GdAgCaS3 (space group C2/m); ML-r2SCAN shifted to the HSE06 gap; maximum theoretical PV efficiency for a 0.5-micrometer-thick absorber (direct absorption only): 12 %
NdFe3Al4O12 (space group P3_121); ML-r2SCAN+U shifted to the HSE06 gap; maximum theoretical PV efficiency for a 0.5-micrometer-thick absorber (direct absorption only): 0 %
ordered SrS0.5Se0.5 (space group R3m); ML-r2SCAN+rVV10 shifted to the HSE06 gap; maximum theoretical PV efficiency for a 0.5-micrometer-thick absorber (direct absorption only): 1 %
HgBeS2 (space group Pmn21); ML-r2SCAN shifted to the HSE06 gap; maximum theoretical PV efficiency for a 0.5-micrometer-thick absorber (direct absorption only): 18 %